BPO4 (boron phosphate) (P3121), carbon-for-oxygen substitution / ML-HSE06 (remark: further charges may be stable) / (1-/0) thermodynamic transition level above the valence band edge 4.94 eV
BaTiWO6 (P-31c), O migration by the vacancy mechanism, charge: -2, path: the easiest / ML-HSE06 on a learned potential's paths / diffusion barrier 0.98 eV
Ag2SbPS4 (Cm), chlorine-for-sulfur substitution / ML-HSE06 (remark: further charges may be stable) / (0/1+) thermodynamic transition level above the valence band edge 1.16 eV
NiH6BrN2Cl (C2/m) / ML-r2SCAN+U+rVV10 / electron effective mass 7.4 m0
CoY2 (Fm-3m), (111) surface / an ML model of the study of adsorption in HSE06 (starting from r2SCAN+rVV10's structures) / energy of adsorption of CO from the Heyd–Scuseria–Ernzerhof (HSE06) functional -2.79 eV
LaMoN3 (R-3) / ML-DD-r2SCANH with spin-orbit coupling / predicted band gap Eg 2.27 eV
Ca3Al2O6 (tricalcium aluminate) (R-3) / ML-r2SCAN+rVV10 (remark: without LO-TO splitting) / maximum zone-center phonon frequency (no LO-TO splitting) 890 1/cm
melt-quenched amorphous Si24.4Al9.7Ti1.8O58.3N5.8 / ML-r²SCAN (remark: a learned potential made the glass) / predicted electronic band gap taking tail states into account 2.79 eV
Bi2ZrTiO7 (P41), neutral titanium vacancy, Ti-rich / ML-r²SCAN / defect formation energy 13.07 eV
Cs2NaMnO4 (P21/m) / ML-HSE06 / predicted band gap Eg 3.63 eV
Ru with Se in solid solution (600 K) / ML-r²SCAN / grain-boundary segregation free energy ΔG_seg -1.23 eV
melt-quenched amorphous Si30.9Y8.7O31.4N29 / ML-r2SCAN+rVV10 (remark: a learned potential made the glass) / Young's modulus E 140 GPa
Na4Tl3CoO8 (R-3m), neutral Co vacancy, Co-rich / ML-r²SCAN / defect formation energy 5.45 eV
Cu2Ni16Se12Cl6O39 (P-1) / ML-r2SCAN+U and HSE06 / electronic part of the relative permittivity (εel) 3.74
Hf2GaSn4(101) slab (Cmcm) / ML-r²SCAN / workfunction 4.27 eV
C6H26N4O10S2 (P-1) / ML-r2SCAN+rVV10 / K0 23.5 GPa
orthorhombic Pd3B(010) deposited on β-ZrMo2O8(20-1) / ML-r2SCAN+rVV10 (remark: this method failed a lab check) / work of interfacial separation 1.05 J m⁻²
TlAlTiO4 (F-43m), (331) surface / ML-r²SCAN / surface energy 0.95 J m⁻²
melt-quenched amorphous Zn24Si9.4Ga7.7In1.7O57.1 / ML-r2SCAN+rVV10 (remark: a learned potential made the glass) / formation energy -2.05 eV/atom
Gd2Ti2O5S2 (gadolinium titanium oxysulfide) (I4/mmm), titanium vacancy, at the chemical potential limit most favorable to the defect / ML-r2SCAN with HSE06 band edges (remark: further charges may be stable) / E_form (EF at midgap) 4.13 eV
Fm-3m HfN(100) on Im-3m Mo(100), fit 2 / ML-r2SCAN+rVV10 (remark: this method failed a lab check) / work of interfacial separation 4.46 J m⁻²
GeTe2O6 (C2/c), interstitial oxygen / ML-r2SCAN with HSE06 band edges (remark: further charges may be stable) / (1-/0) thermodynamic transition level above the valence band edge 2.44 eV
O-terminated diamond(001) contacted by La5Si3 / ML-r2SCAN with HSE06 band edges (remark: this method failed a lab check) / n-type barrier height 3.64 eV
AlP(001) contacted by CoGa3 / ML-r2SCAN with HSE06 band edges (remark: this method failed a lab check) / n-type barrier height 0.65 eV
NaTiSi2O6 (P1), Na–Ti antisite pair, charge: 0 / ML-r2SCAN+U / E_f (close antisite pair) 1.73 eV
TlScGeS4 (P21) / ML-GW (G₀W₀@r2SCAN) / predicted band gap Eg 3.27 eV
Ca2VO4F (P21/c), (100) surface / ML-r²SCAN / surface energy 0.61 J m⁻²
Ba7In10 (R-3m) / ML-r²SCAN / shear modulus 17.7 GPa
NiPdP4 (P-1) / ML-r²SCAN / predicted band gap Eg 0.00 eV
NbSn2 on H-terminated diamond(111) / ML-r2SCAN with HSE06 band edges (remark: this method failed a lab check) / n-type barrier height 4.88 eV
a-LuN deposited on GaN / ML-r2SCAN with hybrid band edges (remark: a learned potential made the glass; this method failed a lab check) / conduction band offset (barrier for electrons) 0.23 eV
NiMoO4 (nickel molybdate) (P2/c) / ML-r2SCAN+U, with HSE06's ε∞ / ε(0) 15.6